At the ML-HSE06, on the structure from r²SCAN+rVV10 level, chalcopyrite LiAlTe2 shows an ε∞ (HSE06) of 5.50. At the ML-hybrid DFT (HSE06) level, BiGaHfO5 (C2/c) shows an ion-clamped dielectric constant of 4.61. At the ML-hybrid DFT (HSE06) level, Yb3AuO6 (P-1) shows an ion-clamped dielectric constant of 4.39. According to ML-hybrid DFT (HSE06), YSbMg2O6 (R3) has an ion-clamped dielectric constant of 3.42. According to ML-r²SCAN and r²SCAN+rVV10, Cs2P2S6 (Immm) has an ion-clamped dielectric constant of 3.68. At the ML-r²SCAN+U and HSE06 level, Ba3Y2ReO9 (P-3m1) shows an ion-clamped dielectric constant of 4.65. According to ML-hybrid DFT (HSE06), Ca3(BH4)3(BO3) (Cmc21) has an ion-clamped dielectric constant of 2.77. At the ML-hybrid DFT (HSE06) level, Sr2Ag2SeTeF2 (P4mm) shows an ion-clamped dielectric constant of 5.24. At the ML-r²SCAN and r²SCAN+rVV10 level, ZnGa2Se2S2 (P21) shows an ion-clamped dielectric constant of 6.02. At the ML-DFT (r2SCAN) level, FrGeH3 (R3m) shows a r2SCAN electronic dielectric constant of 3.96. According to ML-r²SCANh, BaSr4O5 (R-3m) has an ion-clamped dielectric constant of 3.46. According to ML-DFT (r2SCAN), Li6MgF8 (Fm-3m) has an ion-clamped dielectric constant of 1.94. According to ML-hybrid DFT (HSE06), BaBiTlS4 (C2/m) has an ion-clamped dielectric constant of 7.02. According to ML-hybrid DFT (HSE06), Tl2PbHfSe4 (P1) has an ion-clamped dielectric constant of 9.9. According to ML-DFT (r2SCAN), CsPo4 (P21/c) has a r2SCAN electronic dielectric constant of 16.4. At the ML-hybrid DFT (HSE06) level, Ge2FeF6 (P42/mnm) shows an ion-clamped dielectric constant of 2.78.